Estimates from a network trained on simulations for real and hypothetical materials (not calculations):

Si–B–Ge–Zr–O glass (18.3 at.% Si, 7.3 at.% B, 6.2 at.% Ge, 2.8 at.% Zr and 65.5 at.% O) was studied in ML-r2SCAN+rVV10 (remark: a learned potential made the glass), where its ΔEf equals -2.7 eV per atom. Within ML-r2SCAN+rVV10 with HSE06 band edges, the interface between Cu(001) and KMgF₃(110) is found to have an electron Schottky barrier of 3.3 eV. BiS₃Sm (R3m) was studied in ML-r2SCAN+rVV10, where its G equals 21 GPa. Within ML-r2SCAN with HSE06's shift, amorphous Hf90Zn5La5 oxide (remark: a learned potential made the glass; this method failed a lab check) is found to have a predicted optical band gap Eg from the Tauc plot of 5.4 eV. A neutral missing iron atom in B₂Fe (Pnma) (Fe-rich) was studied in ML-r²SCAN, where its formation enthalpy equals 3.4 eV. A (10-16)-oriented surface of CdHf₄N₃ (P6₃/mmc) was studied in ML-r²SCAN, where its O adsorption energy (r2SCAN) equals -3.2 eV. A copper interstitial in KN₃Zr₂ (R3m) was studied in ML-HSE (remark: further charges may be stable), where its E(+/0) - E_VBM equals 2.3 eV. Within ML-r2SCAN+rVV10, amorphous Hf68B27Sr5 oxynitride with 50% N (remark: a learned potential made the glass) is found to have an elastic modulus of 137 GPa. Cd migration by the vacancy mechanism in CdAl2O4 (P4/ncc) (charge: 2, path: the easiest) was studied in ML-HSE06 on a learned potential's paths, where its diffusion barrier equals 0.7 eV. Within ML-r2SCAN+rVV10, BL InSiTe₃ (remark: this method failed a lab check) is found to have an energy per unit area required to separate the layers of 0.26 J/m^2. P4/mmm CoPt(001) on Fm-3m NbC(100) was studied in ML-r2SCAN+rVV10 (remark: this method failed a lab check), where its work per unit area to separate the interface into two free surfaces equals 3.2 J/m^2. Within ML-r2SCAN+rVV10, InNiTe glass (atomic ratio In:Ni:Te = 37:9:54) (remark: a learned potential made the glass) is found to have a ΔEf of -0.3 eV per atom.